Crystal	Space group	System	Functional	Remark	E_form at the VBM (q = +2) [eV]
orthorhombic BaLaAuSeS2	Cmcm	Mg_La, in the growth that favours it most	ML-r2SCAN+rVV10 with HSE06 band edges	further charges may be stable	1.42
AgCuGe2Te4	I-4	Ge on Cu's site, in the growth that favours it most	ML-r2SCAN+rVV10 with HSE06 band edges	further charges may be stable	1.14
orthorhombic SrMgF4	Cmc2_1	S_F, in the growth that favours it most	ML-r2SCAN with HSE06 band edges	further charges may be stable	-3.51
tetragonal ordered Mg0.25Zn0.75S	I-42m	vanadium on the magnesium site, in the growth that favours it most	ML-r2SCAN with HSE06 band edges	further charges may be stable	-1.19
rhombohedral BiInSe3	R-3m	V_Bi, in the growth that favours it most	ML-r2SCAN+rVV10 with HSE06 band edges	further charges may be stable	0.84
cubic Ag3NbS4	P-43m	S_i, in the growth that favours it most	ML-r2SCAN with HSE06 band edges	further charges may be stable	1.95
trigonal RbNbO3	P3_121	V_O, in the growth that favours it most	ML-r2SCAN with HSE06 band edges	further charges may be stable	-5.95